Machine-learning estimates for known or invented materials.

formula & method & remark & formation energy relative to the pure elements [eV atom⁻¹] \\
\hline
melt-quenched amorphous Fe62Co17Y12B9 (at.%) & ML-r2SCAN meta-GGA & a learned potential made the glass & 0.06 \\
glassy (ZnO)0.449(SiO2)0.247(Al2O3)0.124(WO3)0.18 & ML-r2SCAN+rVV10 & a learned potential made the glass & -2.42 \\